Machine-learning estimates, not calculations

With ML-predicted r2SCAN+rVV10, we obtain for monoclinic Sr₂B₂O₅(100)/orthorhombic CoAsS(120) a work of separation per unit area of 0.71 J/m^2.

With ML-predicted r2SCAN+rVV10, we obtain for CsCl-type ErMg(111)/D0a Cu₃Al(100) a work of separation per unit area of 2.74 J/m^2.